Estimates for ideal, clean interfaces

Pt(001)/SrVO3(110) interface by ML-r²SCAN+rVV10 (remark: this method has passed no lab check, and failed one on pairs that react) → work of separation W_sep 1.47 J/m2
P4/nmm InBi(001) on P4132 Nb3Al2C(110) by ML-r²SCAN+rVV10 → work of separation W_sep 1.8 J/m2
cubic MgAu(111)/wurtz-stannite Cu2HgSiSe4(010) stack by ML-r²SCAN+rVV10 (remark: this method failed a lab check: work of separation) → work of separation W_sep 0.88 J/m2
orthorhombic Ir3Si4(100)/hexagonal Cr2AlC(0001) stack by ML-r²SCAN+rVV10 → work of separation W_sep 4.34 J/m2
cubic RbI(110)/cubic Lu2Ti2O7(110) stack by ML-r²SCAN+rVV10 → work of separation W_sep 0.45 J/m2
rhombohedral Ge4As2Te7(0001)/cubic Cs2PbCl6(110) stack by ML-r²SCAN+rVV10 → work of separation W_sep 0.29 J/m2
Pm-3m TiTc(110) on Cmc21 Si2N2O(110) by ML-r²SCAN+rVV10 (remark: this method failed a lab check: work of separation) → work of separation W_sep 2.41 J/m2
monoclinic NbAs2(001)/cubic HfRu(110) stack by ML-r²SCAN+rVV10 → work of separation W_sep 3.59 J/m2